Output of a DFT surrogate (not first-principles results)

ML-r²SCAN+rVV10 with HSE06 band edges gives Pd (001) deposited on LiGaO2 (100) an n-type Schottky barrier of 2.24 eV.

ML-r2SCAN gives MgLa in contact with AlP (001) a γ_int of -1.03 J m⁻².

ML-r2SCAN predicts that Sc6WCd2 [P-62m] has a shear modulus of 32.4 GPa.

ML-DD-RSH-CAM gives N_{Te} in ruthenium ditelluride (RuTe2) [Pnnm] (remark: further charges may be stable) a (0/−1) thermodynamic transition level above the valence band edge of 0.52 eV.

ML-HSE06 gives Sc2S3 [Pbcn] a formation energy per atom of -2.11 eV per atom.

ML-r2SCAN gives NiRuB [P4/nbm] an estimated E_gap of 0.00 eV.

ML-r²SCAN+rVV10 predicts that MnSnTe3 in bilayer form (remark: this method failed a lab check) has a W_sep of 0.372 J m⁻².

ML-r²SCAN+rVV10 with HSE06 band edges predicts that the tetragonal InGaSb2 (100) [zincblende (110)]/orthorhombic ScAlN2 (010) [wurtzite (10-10)] interface has a hole barrier from InGaSb2 into ScAlN2 of 2.02 eV.

ML-r2SCAN gives Be2Cu4NiMn3 [P4/mmm] a formation energy per atom of -0.10 eV per atom.

ML-r2SCAN gives Sn6Cu11GeS13 [Amm2] a formation energy per atom of -0.32 eV per atom.

ML-r2SCAN gives the (001) surface of YSb5O14 [P21] an E_vac − E_VBM of 7.09 eV.

ML-r2SCAN gives boron monophosphide (BP) [F-43m] a direction-averaged coefficient of linear thermal expansion (CLTE) at 300 K of 3.1 ×10⁻⁶ K⁻¹.

ML-HSE06 predicts that Bi2As3I2Cl13 [P2/c] has an electronic part of the relative permittivity (εel) of 4.00.

ML-HSE06 with spin–orbit coupling gives the Ge0.65625Si0.34375/In0.3125Al0.1875Ga0.5P interface grown on Si(110) (remark: this method failed a lab check) a hole barrier from Si0.34375Ge0.65625 into In0.3125Al0.1875Ga0.5P of 0.83 eV.

ML-HSE06 with spin–orbit coupling predicts that the InAs/Ga0.875In0.125Sb interface grown on InAs0.6875Sb0.3125(001) (remark: this method failed a lab check) has a hole barrier from InAs into In0.125Ga0.875Sb of -0.50 eV.

ML-r²SCAN+rVV10 with HSE06 band edges predicts that Se_{Mg} in In2Mg3Se6 [P-3m1] (remark: further charges may be stable) has a (+1/0) thermodynamic transition level above the valence band edge of 0.58 eV.